In place of calculations or measurements, all entries below give a machine-learned model's estimate of what the named method would yield. Some random noise has been added.

The ML-r²SCAN data give the segregation energy (minimum dopant energy over interface sites minus its energy within the semiconductor) for an interface between Na (bcc) and SiGe (001) containing an extra B atom between lattice sites (remark: an idealized interface) as -3.00 eV.
Next is the B_Ge substitutional defect in the interfacial region of VSi₂/Ge (110) (remark: an idealized interface), where ML-r²SCAN puts the segregation energy at -0.1 eV.
In this work, the interfacial dopant segregation energy for a single O interstitial at the SiGe (001) face beneath a layer of Cr (remark: an idealized interface) at the ML-r²SCAN level is about -1.0 eV.
ML-r²SCAN predicts the bulk-to-interface segregation energy for a single C interstitial placed at the CoSi-on-Si (111) interface (remark: an idealized interface) to be -2.0 eV.
For the In₀.₈Nb₀.₂O₁.₇/Si (001) interface with Bi substituting for Si (remark: an idealized interface; a learned potential made the glass), we find the ML-r²SCAN interface segregation energy (referenced to the dopant inside the semiconductor, negative if the best interface site attracts it) to be -1.02 eV.
Method: ML-r²SCAN; property: dopant segregation energy (best interface site relative to the semiconductor interior, negative if the interface is preferred); structure: an interface between Yb and Si (111) containing an interstitial C atom (remark: an idealized interface); value: -0.8 eV.
The predicted bulk-to-interface transfer energy (dopant energy at the best interface site minus that in the semiconductor) for Zn at a site normally held by Si at the interface that Si (001) forms with Al₂Mg₂O₅ (remark: an idealized interface; a learned potential made the glass), using ML-r²SCAN, is about -0.2 eV.
As for substitutional Ge sitting between the NbGe₂ film and the Si (001) surface (remark: an idealized interface), the energy of segregation (dopant at the optimal interface site minus dopant in the semiconductor) with ML-r²SCAN comes out at -0.13 eV.
Result for the Ta₅Si₃ (relaxed from COD 1528331)/SiGe (001) interface with substitutional Mg on the Si site (remark: an idealized interface), ML-r²SCAN level, interface segregation energy: -2.27 eV.
The ML-r²SCAN segregation energy per dopant atom for a single Cl interstitial at the junction of TaGe₂ (CrSi2 type) and Si (001) (remark: an idealized interface) is -1.8 eV.
In this work, the segregation energy for the S_Si substitutional defect at the interface between Ca and Si (110) (remark: an idealized interface) at the ML-r²SCAN level is about -2.3 eV.
Our ML-r²SCAN estimate of the segregation energy (final minus initial energy as the dopant leaves the semiconductor interior for the best interface site) for a single As atom replacing Ge where Au meets Ge (001) (remark: an idealized interface) is -1.42 eV.
We report the ML-r²SCAN dopant segregation energy (positive if the dopant prefers the semiconductor interior to every interface site) for a substitutional Al atom at the Si (110) face beneath a layer of Ti₃Rh₅ (remark: an idealized interface) as -1.82 eV.
For reference, the ML-r²SCAN bulk-to-interface segregation energy for Pt at an interstitial site where RhSi meets Si (001) (remark: an idealized interface) is about -2.28 eV.
Density functional theory with ML-r²SCAN puts the segregation energy for vanadium at an interstitial site at the buried interface of C₄₉-TiSi₂-covered SiGe (110) (remark: an idealized interface) at -2.1 eV.
Question: For interstitial Cu where Os (hcp) meets Si (111) (remark: an idealized interface), what is the solute segregation energy (energy with the dopant at its preferred interface site less that with it in the semiconductor) in ML-r²SCAN? Answer: -1.2 eV.
